Machine-learning estimates, not calculations

tetragonal CaO2(001) covered by cubic Nb3Al2C(100); ML-estimated r2SCAN+rVV10 (remark: this method failed a lab check: work of separation); interface separation energy 7.8 J m-2